Rough figures, taken from calculations and perturbed at random.

The table lists the approximate DFT-HSE06 metastable (2+/+) thermodynamic transition level below the conduction band edge for a nearest-neighbor Hf_Al–N_O pair in rhombohedral lanthanum aluminate as 3.66 eV.
The approximate DFT-r2SCAN prediction for the unrelaxed interfacial separation energy per unit area of Hf3Zr on amorphous SiO2 (remark: a learned potential made the glass) is about 3.75 J/m².
The approximate DFT-r2SCAN value of the (+/0) thermodynamic transition level above the valence band edge for As on Si's site next to a vacancy of Si in 4H-SiC (P63mc) (remark: As_Si–v_Si(+1) can rearrange into a lower defect; As_Si–v_Si(0) can rearrange into a lower defect; As_Si–v_Si can rearrange into a lower defect) is 0.62 eV.
Question: For tellurium in platinum at 450 K, what is the free energy of solute segregation to grain boundaries in approximate DFT-r2SCAN? Answer: -0.92 eV.
For N migration by the vacancy mechanism in Al2O3 (C2/m, θ-phase, on O's site, paired with a vacancy of O, charge +1), we find the approximate DFT-r2SCAN highest solute-jump saddle-point energy E_sp to be about 2.70 eV.
Turning to Se for Ge in plane 4 (site 5, with 2 Ge and 2 Si as neighbours) at a contact of amorphous Ti0.50(Si,Ge)0.50 on Si0.5Ge0.5, wide sample 4, the approximate HSE06 with spin–orbit coupling electron Schottky barrier shift Δφ_Bn amounts to about -0.5 eV.
In approximate DFT-HSE06, the migration energy (E_m) parallel to [1 0 0] associated with Ti migration by the interstitial mechanism in HfZrO4 (Pc, ordered ferroelectric, charge +2, unpaired electrons: 2) (remark: r2SCAN's barrier changed by +0.37 eV from the smaller supercell to the larger, so it may not be converged in the cell's size; If the spin changes on the way, to 0 unpaired electrons, the barrier in r2SCAN could be as low as 2.49 eV; If the spin changes on the way, to 0 unpaired electrons, the barrier in HSE06 could be as low as 2.69 eV) is about 3.1 eV.
Density functional theory with approximate DFT-HSE06 puts the binding energy E_b for neutral defects (energy released on pairing) for a nearest-neighbor C_O–C_O pair in c-indium oxide (remark: a level of C_O–C_O may be missing) at 4.92 eV.
Turning to a nearest-neighbor Hf_La–N_O pair in A-lanthanum oxide, the approximate DFT-HSE06 (3+/0) thermodynamic transition level above the valence band edge amounts to 2.0 eV.
The solute-vacancy binding energy (positive = attractive) obtained with approximate DFT-r2SCAN for diffusion of Nb-site Sn via Nb vacancies in niobium (Nb) is about 0.45 eV.
